crystal & symmetry & theory & elastic constant C$_{33}$ [GPa] \\
\hline
Zn4Sn4Te7O & I-42d & ML-r2SCAN+rVV10 & 56 \\
HfCoMoCu & P4mm & ML-r2SCAN & 254 \\
LaY$_3$Ni$_8$ & R3m & ML-r2SCAN & 181 \\
CaPt$_2$Ga & Pmmn & ML-r2SCAN & 97 \\